Estimated by a model fitted to DFT

With ML-estimated HSE06, we obtain for the Cr_i–Ni_i complex in zinc-blende ZnS in F-43m, #216 a binding energy of the complex (neutral pair from neutral constituents, positive = bound) of 0.45 eV.
Calculations on the B_Ca–C_i complex in cubic CaF2 with ML-predicted HSE06 yield a binding energy of the complex (B_Ca• + C_i• ⇌ (B_Ca-C_i)••, positive = bound) of 1.61 eV.
With ML-estimated HSE06, we obtain for the N_O–N_i complex in monoclinic Ga2O3 a binding energy of the complex (N_O• + N_i•• ⇌ (N_O-N_i)•••, positive = bound) of 0.75 eV.
With estimated HSE06, we obtain for the C_O–Cu_i complex in orthorhombic HfO2 in Pca21, #29 (remark: shallow levels aren't counted) a (7+/5+) charge transition level above the VBM of 2.14 eV.
Calculations on the Ga_O–Va_Zr complex in monoclinic ZrO2 in P21/c, #14 with ML-HSE06 (remark: shallow levels aren't counted) yield a (3+/+) charge transition level above the VBM of 2.11 eV.
Calculations on Cl on C's site next to Sn on C's site in 4H-SiC in P63mc with estimated HSE06 yield a binding energy of the complex (Cl_C′ + Sn_C× ⇌ (Cl_C-Sn_C)′, positive = bound) of 0.16 eV.
With estimated HSE06, we obtain for the Hf_In–Va_In complex in zinc-blende InP in F-43m, #216 a binding energy of the complex (Hf_In• + Va_In′′ ⇌ (Hf_In-Va_In)′, positive = bound) of 0.77 eV.
Calculations on the As_Al–H_i complex in wurtzite AlN in P63mc, #186 with estimated HSE06 (remark: shallow levels aren't counted) yield a (+/-) charge transition level above the VBM of 3.89 eV.
With ML-HSE06, we obtain for the B_Hf–S_O complex in monoclinic ordered Hf0.5Zr0.5O2 in Pc, #7 (an ordered alloy) (remark: shallow levels aren't counted) a (+/-) charge transition level above the VBM of 2.52 eV.
Calculations on Sr on In's site next to interstitial Fe in bixbyite In2O3 in Ia-3 with surrogate HSE06 yield a binding energy of the complex (EF = Ev + Eg/2, positive = bound) of 1.11 eV.
With estimated HSE06, we obtain for the Na_B–O_N complex in c-BN (remark: shallow levels aren't counted) a donor ionization energy (+/0) of 5.18 eV.
With surrogate HSE06, we obtain for the H_i–N_i complex in low quartz (SiO2) a binding energy of the complex (neutral pair from neutral constituents, positive = bound) of 5.21 eV.
Calculations on O on Ge's site next to a vacancy of Si in zinc-blende SiGe in F-43m (an ordered alloy) with ML-predicted HSE06 yield a binding energy of the complex (O_Ge• + Va_Si′ ⇌ (O_Ge-Va_Si)×, positive = bound) of 2.68 eV.
Calculations on N on As's site next to Zr on Ga's site in zinc-blende GaAs in F-43m with ML-HSE06 yield a binding energy of the complex (N_As× + Zr_Ga• + 2 e⁻ ⇌ (N_As-Zr_Ga)′, positive = bound) of 0.57 eV.
With estimated HSE06, we obtain for migration of the aluminum interstitial in tetragonal ordered In0.5Ga0.5As in P-4m2, #115 (ordered zinc-blende, q=+1) a migration barrier of 0.94 eV.
Calculations on the Va_C–Cl_i complex in diamond (C) with ML-HSE06 yield a binding energy of the complex (n-type limit, EF = Ec, positive = bound) of 6.44 eV.
Calculations on diffusion of the W_Sn-Va_Sn complex in tetragonal SnO2 in P42/mnm, #136 (rutile, q=-3) with ML-predicted r²SCAN yield a migration barrier of 3.71 eV.
With surrogate HSE06, we obtain for Ta on Si's site next to a vacancy of O in ZrSiO4 in I41/amd (remark: shallow levels aren't counted) a (+/0) charge transition level above the VBM of 4.57 eV.
Calculations on migration of the palladium interstitial in cubic AlAs in F-43m, #216 (zinc-blende, q=0) with ML-estimated HSE06 yield a migration barrier of 0.41 eV.
With estimated HSE06, we obtain for an interstitial manganese atom next to an interstitial vanadium atom in wurtzite ZnO in P63mc, #186 a binding energy of the complex (neutral pair from neutral constituents, positive = bound) of 0.72 eV.
With ML-HSE06, we obtain for the I_O–Y_Al complex in sapphire (Al2O3) a binding energy of the complex (I_O••• + Y_Al× ⇌ (I_O-Y_Al)•••, positive = bound) of 0.98 eV.
Calculations on C on O's site next to Cd on Ge's site in rutile GeO2 in P42/mnm with estimated HSE06 yield a binding energy of the complex (neutral pair from neutral constituents, positive = bound) of 4.07 eV.
With estimated HSE06, we obtain for Ge on Ga's site next to interstitial N in InGaZnO4 in P2/m (an ordered alloy) (remark: shallow levels aren't counted) a (3+/2+) charge transition level above the VBM of 0.62 eV.
With ML-predicted r²SCAN, we obtain for Al migration by the interstitial mechanism in MoS2 in P63/mmc (bulk 2H, charge -1) a migration barrier of 1.32 eV.